Estimated by a model fitted to DFT

Q: What does ML-predicted r²SCAN+rVV10 give for SrO(100) (Fm3̄m) on Mg₄Nb₂O₉(0001) (P3̄c1)?
A: The work of separation is 1.3 J/m².

Q: What does ML-predicted r²SCAN+rVV10 give for TaSi₂(0001) (P6₄22) on Ge(111) (Fd3̄m) (remark: this method failed a lab check: work of separation)?
A: The work of separation is 2.2 J/m².

Q: What does ML-predicted r²SCAN+rVV10 give for Al(100) (Fm3̄m) on LaInO₃(100) (Pnma) (remark: this method failed a lab check: work of separation)?
A: The work of separation is 1.9 J/m².

Q: What does ML-predicted r²SCAN+rVV10 give for HfN(100) (Fm3̄m) on BN(100) (F4̄3m) (remark: this method failed a lab check: work of separation)?
A: The work of separation is 3 J/m².

Task: estimate the ML-predicted r²SCAN+rVV10 result for Zr(0001) on PbO(001) (litharge structure) (remark: this method failed a lab check: a work of adhesion's change between two substrates).
Answer: work of separation 0.9 J/m²

Q: What does ML-predicted r²SCAN+rVV10 give for P63/mmc Zn(0001) on Immm LiC(101) (remark: this method failed a lab check: work of separation)?
A: The work of separation is 0.4 J/m².

Task: estimate the ML-predicted r²SCAN+rVV10 result for NdZn(100) (Pm3̄m) on Nb₅Si₃(100) (I4/mcm).
Answer: work of separation 3.2 J/m²

Task: estimate the ML-predicted r²SCAN+rVV10 result for Gd₂Ti₂O₇(110) (Fd3̄m) on BaGeF₆(112̄0) (R3̄m).
Answer: work of separation 0.8 J/m²

Task: estimate the ML-predicted r²SCAN+rVV10 result for Fm-3m YB12(110) on I4/mcm Nb5Ge3(110).
Answer: work of separation 4.9 J/m²

Task: estimate the ML-predicted r²SCAN+rVV10 result for P63/mmc Pt2Si3(0001) on Fm-3m PtIn2(111).
Answer: work of separation 1.8 J/m²

Task: estimate the ML-predicted r²SCAN+rVV10 result for P21/c Ca3WO6(001) on I-42d CuGaS2(101).
Answer: work of separation 1.2 J/m²

Task: estimate the ML-predicted r²SCAN+rVV10 result for LaRh(010) (Cmcm) on Er(0001) (P6₃/mmc).
Answer: work of separation 2 J/m²

Q: What does ML-predicted r²SCAN+rVV10 give for Bi₂S₃(100) (Pnma) on SnO₂(110) (P4₂/mnm)?
A: The work of separation is 0.5 J/m².

Task: estimate the ML-predicted r²SCAN+rVV10 result for I4/mcm Ir3Si(101) on Pm-3m TbMg(100).
Answer: work of separation 4.3 J/m²

Task: estimate the ML-predicted r²SCAN+rVV10 result for P4/mmm NbIr(101) on C2/m TiO(20-1).
Answer: work of separation 3.5 J/m²

Q: What does ML-predicted r²SCAN+rVV10 give for ThTe(110) (Pm3̄m) on CoAl₂O₄(110) (Fd3̄m) (remark: this method failed a lab check: work of separation)?
A: The work of separation is 2 J/m².

Task: estimate the ML-predicted r²SCAN+rVV10 result for TiO₂(100) (P4₂/mnm) on BaHCl(001) (P4/nmm).
Answer: work of separation 0.6 J/m²

Q: What does ML-predicted r²SCAN+rVV10 give for MgAu(110) (Pm3̄m) on LaH₂(110) (Fm3̄m)?
A: The work of separation is 1.3 J/m².

Q: What does ML-predicted r²SCAN+rVV10 give for Rh(001) on Li2O(111) (antifluorite structure) (remark: this method failed a lab check: a work of adhesion's change between two substrates)?
A: The work of separation is 1.1 J/m².

Q: What does ML-predicted r²SCAN+rVV10 give for NiSb₂(101) (Pnnm) on ZnCl₂(110) (Pna2₁) (remark: this method failed a lab check: work of separation)?
A: The work of separation is 0.5 J/m².

Task: estimate the ML-predicted r²SCAN+rVV10 result for NbGa₃(112) (I4/mmm) on PtGe₂(010) (Pnnm).
Answer: work of separation 2.2 J/m²

Q: What does ML-predicted r²SCAN+rVV10 give for MnPd(001) (P4/mmm) on NaCl(100) (Fm3̄m) (remark: this method failed a lab check: work of separation)?
A: The work of separation is 0.6 J/m².

Task: estimate the ML-predicted r²SCAN+rVV10 result for I4/mmm NbPd3(112) on P42/mnm TaO2(110).
Answer: work of separation 1.9 J/m²

Task: estimate the ML-predicted r²SCAN+rVV10 result for Pbcn V2C(010) on P42/mnm MgTa2O6(101) (remark: this method failed a lab check: work of separation).
Answer: work of separation 2 J/m²